Neural-network predictions.

When Rb<sub>3</sub>Na<sub>7</sub>Sn<sub>2</sub>O<sub>7</sub> (rubidium sodium tin oxide) (space group I4mm) is calculated with ML-r²SCAN, the phonon free energy at 600 K is -130 meV/atom.
We ran ML-r²SCAN on Ta2WO8 (space group Cmmm) and found that its maximum phonon gap is 32 cm-1.
When CuRhS<sub>2</sub> (copper rhodium sulfide) (space group P2/c) is calculated with ML-r²SCAN, the estimated min. direct gap is 0.74 eV.
When NbMnSi (niobium manganese silicide) (space group P-62m) is calculated with ML-r²SCAN, the shear sound velocity is 4.00 km s⁻¹.